# Output of a DFT surrogate for possibly hypothetical materials (not simulated directly)

Calculations on hafnium copper platinum oxide (Hf3CuPt3O13) (No. 146) with ML-r²SCAN, quasi-harmonic to first order yield a mean linear thermal expansion at 300 K by r2SCAN of 4.4 10⁻⁶/K.